CaBeGe2As4 (space group #82) by ML-r²SCAN+rVV10 → bulk modulus 58 GPa